Surrogate-model predictions

ML-estimated r2SCAN+rVV10 run on cubic YPd3(111)/cuprite Cu2O(111) interface (remark: this method failed a lab check: work of separation) finished: separation work = 2.76 J/m^2
ML-estimated r2SCAN+rVV10 run on trigonal Ta2C(0001)/tetragonal TaMoN(001) interface finished: separation work = 3.07 J/m^2
ML-estimated r2SCAN+rVV10 run on La(111) on PtSi(210) (MnP structure) (remark: this method has passed no lab check, and failed one on pairs that react) finished: ideal work of separation (W_sep) = 3.07 J/m^2
ML-estimated r2SCAN+rVV10 run on cubic SrHg(100)/monoclinic Nb2Se(001) interface finished: separation work = 1.28 J/m^2
ML-estimated r2SCAN+rVV10 run on R-3c Ni3C(01-12) on P63/mcm Ta5N6(0001) finished: separation work = 4 J/m^2
ML-estimated r2SCAN+rVV10 run on α-W(110)/cubic PtAl(111) interface finished: separation work = 4.2 J/m^2
ML-estimated r2SCAN+rVV10 run on Fm-3m TbTe(100) on F-43m CdSe(100) (remark: this method failed a lab check: work of separation) finished: separation work = 0.94 J/m^2
ML-estimated r2SCAN+rVV10 run on face-centered cubic Pb(100)/cubic Si(100) interface (remark: this method failed a lab check: work of separation) finished: separation work = 1.23 J/m^2
ML-estimated r2SCAN+rVV10 run on cubic ScPt(110)/cubic PbSe(100) interface (remark: this method failed a lab check: work of separation) finished: separation work = 1.42 J/m^2
ML-estimated r2SCAN+rVV10 run on cementite-type Cr3C(010)/face-centered cubic Ag(111) interface finished: separation work = 3.38 J/m^2
ML-estimated r2SCAN+rVV10 run on tetragonal InGaP2(100) [zincblende (110)]/hexagonal WSe2(0001) interface finished: separation work = 0.3 J/m^2
ML-estimated r2SCAN+rVV10 run on tetragonal TiH2(112)/cubic K2O(110) interface (remark: this method failed a lab check: work of separation) finished: separation work = 2.06 J/m^2
ML-estimated r2SCAN+rVV10 run on C2/m Ni3Sn4(001) on P4/nmm TaMoN(001) finished: separation work = 1.7 J/m^2
ML-estimated r2SCAN+rVV10 run on F-43m CdS(110) on I4/mmm KrF2(112) finished: separation work = 0.47 J/m^2
ML-estimated r2SCAN+rVV10 run on In(101)/HfGeO4(112) (scheelite structure) stack (remark: this method failed a lab check: a work of adhesion's change between two substrates) finished: ideal work of separation (W_sep) = 1.22 J/m^2
ML-estimated r2SCAN+rVV10 run on Cmcm Zr3AlN(021) on P63/mmc Ti(10-11) finished: separation work = 4.04 J/m^2
ML-estimated r2SCAN+rVV10 run on hexagonal Ta2AlC(0001)/trigonal SnS2(0001) interface (remark: this method failed a lab check: work of separation) finished: separation work = 4.11 J/m^2
ML-estimated r2SCAN+rVV10 run on I4/mmm Gd2BiO2(001) on P-62m CaP(10-10) (remark: this method failed a lab check: work of separation) finished: separation work = 1.65 J/m^2
ML-estimated r2SCAN+rVV10 run on CsCl-type HoRh(111)/cubic Cs2PbCl6(111) interface (remark: this method failed a lab check: work of separation) finished: separation work = 1.95 J/m^2
ML-estimated r2SCAN+rVV10 run on TaN(10-10) [P-62m]/orthorhombic HfSi(210) interface finished: separation work = 3.43 J/m^2
ML-estimated r2SCAN+rVV10 run on hexagonal ZrB2(0001)/orthorhombic CsPbBr3(010) interface (remark: this method failed a lab check: work of separation) finished: separation work = 1.99 J/m^2
ML-estimated r2SCAN+rVV10 run on cubic LaNi2(111)/hexagonal GaS(0001) interface (remark: this method failed a lab check: work of separation) finished: separation work = 0.94 J/m^2
ML-estimated r2SCAN+rVV10 run on Im-3m Na(110) on R-3m PtCoO2(11-20) finished: separation work = 1.61 J/m^2
ML-estimated r2SCAN+rVV10 run on β-Ta2N(11-2-1)/hexagonal Ti(10-10) interface finished: separation work = 4.79 J/m^2
ML-estimated r2SCAN+rVV10 run on Cu3Au-type NbIr3(100)/tetragonal SnO(001) interface (remark: this method failed a lab check: work of separation) finished: separation work = 2.45 J/m^2
ML-estimated r2SCAN+rVV10 run on orthorhombic PtSi(100)/hexagonal CaAgP(0001) interface (remark: this method failed a lab check: work of separation) finished: separation work = 1.7 J/m^2
ML-estimated r2SCAN+rVV10 run on Fm-3m Li2Te(110) on Pnma Bi2S3(100) finished: separation work = 0.32 J/m^2
ML-estimated r2SCAN+rVV10 run on body-centered cubic Na(100)/tetragonal Nb4N5(001) interface finished: separation work = 0.93 J/m^2
ML-estimated r2SCAN+rVV10 run on cubic PrH2(111)/orthorhombic TaNi3(100) interface finished: separation work = 2.65 J/m^2
ML-estimated r2SCAN+rVV10 run on face-centered cubic Au(111)/A15 Cr3Si(111) interface finished: separation work = 3.4 J/m^2
ML-estimated r2SCAN+rVV10 run on α-Li3N(10-10)/cubic Mg2Ge(110) interface finished: separation work = 0.89 J/m^2
ML-estimated r2SCAN+rVV10 run on cubic LaSb(100)/rhombohedral ZnSnO3(11-20) interface (remark: this method failed a lab check: work of separation) finished: separation work = 1.7 J/m^2